Estimates for ideal, clean interfaces

Within ML-predicted r2SCAN+rVV10, orthorhombic NbB (001) with a β′-TaRu (111) overlayer is found to have a work of separation of 4.47 J/m2. Within ML-predicted r2SCAN+rVV10, zinc-blende BeTe (111)A with a tetragonal Th2N2Te (101) overlayer is found to have a work of separation of 1.05 J/m2.